Machine-learning estimates.

Within ML-r²SCAN, MgPdAl$_{3}$ (No. 62) is found to have a reflectance at 550 nm of 68.5 %.

Within ML-r2SCAN+U, SrCoCr$_{4}$O$_{8}$ (No. 8) is found to have an estimated hydrostatic deformation potential of the gap (dE_g/dlnV) of 0.07 eV.